Estimated by a model fitted to DFT

At the ML-predicted r2SCAN+rVV10 level, Pnma SrZnO2(001) on I4/mmm Sm2O2Te(101) shows a W_sep of 1.23 J/m^2. According to ML-predicted r2SCAN+rVV10, a LaZn5(0001) (P6/mmm)/Ta(111) (Im-3m) stack has a W_sep of 3.65 J/m^2. According to ML-predicted r2SCAN+rVV10, Im-3m Na(100) on P4/nmm SrTiN2(001) (remark: this method failed a lab check: work of separation) has a W_sep of 0.42 J/m^2. According to ML-predicted r2SCAN+rVV10, an YH2(111) (Fm-3m)/NiSb(10-10) (P6_3/mmc) stack has a W_sep of 1.34 J/m^2. According to ML-predicted r2SCAN+rVV10, a Pd2B(010) (Pnnm)/TaN(11-20) (P-6m2) stack has a W_sep of 2.88 J/m^2. According to ML-predicted r2SCAN+rVV10, P63/mmc PdTe(10-10) on Pnma PdSi(101) has a W_sep of 1.19 J/m^2. According to ML-predicted r2SCAN+rVV10, P21/m Ta2Se3(10-1) on R-3m PtCoO2(01-12) has a W_sep of 0.72 J/m^2. According to ML-predicted r2SCAN+rVV10, R-3c InF3(10-14) on Pm-3m Sr3BiN(110) has a W_sep of 1.9 J/m^2. According to ML-predicted r2SCAN+rVV10, a HgIn(01-12) (R-3m)/CaO(100) (Fm-3m) stack (remark: this method failed a lab check: work of separation) has a W_sep of 0.61 J/m^2. At the ML-predicted r2SCAN+rVV10 level, a Ta5N6(0001) (P6_3/mcm)/YGe(001) (Cmcm) stack shows a W_sep of 2.09 J/m^2. At the ML-predicted r2SCAN+rVV10 level, a LiCl(100) (Fm-3m)/HfGeO4(001) (I4_1/a) stack shows a W_sep of 0.86 J/m^2. According to ML-predicted r2SCAN+rVV10, C2/m GaTe(20-1) on Fdd2 Ba3P4(110) has a W_sep of 0.38 J/m^2. According to ML-predicted r2SCAN+rVV10, an AuZn(110) (Pm-3m)/Ti5Al2C3(0001) (R-3m) stack has a W_sep of 3.84 J/m^2. According to ML-predicted r2SCAN+rVV10, a Ca(001) coating on anti-anatase-type Mo2N(001) (remark: this method has passed no lab check, and failed one on pairs that react) has a W_sep of 1.76 J/m^2. At the ML-predicted r2SCAN+rVV10 level, a PrCd(100) (Pm-3m)/CoSn(10-10) (P6/mmm) stack shows a W_sep of 3.06 J/m^2. At the ML-predicted r2SCAN+rVV10 level, Pm-3m PbTiO3(100) on P4/nmm PbClF(001) shows a W_sep of 0.84 J/m^2. According to ML-predicted r2SCAN+rVV10, a CaO(100) (Fm-3m)/Ga2AsP(001) (P-4m2) [zincblende (100)] stack has a W_sep of 0.93 J/m^2. According to ML-predicted r2SCAN+rVV10, a RhSi(111) (P2_13)/Ir2P(111) (Fm-3m) stack has a W_sep of 4.39 J/m^2. At the ML-predicted r2SCAN+rVV10 level, an Ag(110) (Fm-3m)/Ti3Ge(110) (I-4) stack shows a W_sep of 2.32 J/m^2. At the ML-predicted r2SCAN+rVV10 level, a Zr5Te6(10-10) (P-3m1)/Rb2PtCl6(111) (Fm-3m) stack (remark: this method failed a lab check: work of separation) shows a W_sep of 0.56 J/m^2. At the ML-predicted r2SCAN+rVV10 level, a ZrTe(11-20) (P-6m2)/WN(0001) (P-6m2) stack shows a W_sep of 3.33 J/m^2. At the ML-predicted r2SCAN+rVV10 level, a BAsO4(100) (I-4)/Rb2CaH4(001) (I4/mmm) stack shows a W_sep of 0.34 J/m^2. At the ML-predicted r2SCAN+rVV10 level, a Ti3B4(001) (Immm)/NiS(10-11) (R3m) stack shows a W_sep of 3.39 J/m^2. According to ML-predicted r2SCAN+rVV10, a Na(110) (Im-3m)/NaI(100) (Fm-3m) stack (remark: this method failed a lab check: work of separation) has a W_sep of 0.16 J/m^2. At the ML-predicted r2SCAN+rVV10 level, P63/mmc Cr2AlC(0001) on Fd-3m Si(110) (remark: this method failed a lab check: work of separation) shows a W_sep of 4.14 J/m^2. At the ML-predicted r2SCAN+rVV10 level, a Cu6Sn5(110) (C2/c)/CaSe(100) (Fm-3m) stack (remark: this method failed a lab check: work of separation) shows a W_sep of 0.68 J/m^2. According to ML-predicted r2SCAN+rVV10, an IrO2(110) (P4_2/mnm)/BiOI(001) (P4/nmm) stack (remark: this method failed a lab check: work of separation) has a W_sep of 0.57 J/m^2. According to ML-predicted r2SCAN+rVV10, Pmmn TaNi3(010) on I4/mmm NbPd3(112) has a W_sep of 4.2 J/m^2. At the ML-predicted r2SCAN+rVV10 level, a CoSb3(110) (Im-3)/Na3OCl(110) (Pm-3m) stack shows a W_sep of 1.19 J/m^2. At the ML-predicted r2SCAN+rVV10 level, a C(111) (Fd-3m)/SrZnO2(100) (Pnma) stack shows a W_sep of 1.5 J/m^2. According to ML-predicted r2SCAN+rVV10, a Mg2Sn(110) (Fm-3m)/Li2S(110) (Fm-3m) stack has a W_sep of 0.47 J/m^2. According to ML-predicted r2SCAN+rVV10, Fd-3m Bi2Ru2O7(110) on P2/c ScNbO4(110) (remark: this method failed a lab check: work of separation) has a W_sep of 2.29 J/m^2.